Output of a DFT surrogate for real and hypothetical materials:

When YZrRuB2 (space group Immm) is calculated with ML-DFT (r2SCAN), the shear modulus is 86 GPa.